# Values estimated by a neural network

formula	space group	case	functional	migration barrier [eV]
V2AlTi6N5	No. 1	vacancy-mediated nitrogen self-diffusion, path: the easiest	ML-r2SCAN on a learned potential's paths	3.22